{"compound": "Ba2Y2Ag2Se3S3", "space_group": "Cmcm, #63", "system": "Ag-on-Y antisite defect (AgY)", "method": "ML-r²SCAN+rVV10 with HSE06 band edges", "remark": "further charges may be stable", "(0/1-) thermodynamic transition level above the valence band edge [eV]": 0.3}
{"compound": "Sc5Mg4", "space_group": "I4/mmm, #139", "method": "ML-DFT-r2SCAN", "Drude plasma frequency [eV]": 2.5}
{"compound": "Pd8Zn7In3", "space_group": "Cmmm, #65", "system": "(331) facet", "method": "an ML model of the study of adsorption in HSE06 (starting from r²SCAN's structures)", "energy of adsorption of CO from the Heyd–Scuseria–Ernzerhof (HSE06) functional [eV]": -0.7}
{"compound": "ZrSnO", "space_group": "P4/nmm, #129", "system": "(100) facet", "method": "ML-DFT-r2SCAN", "vacuum work function [eV]": 3.9}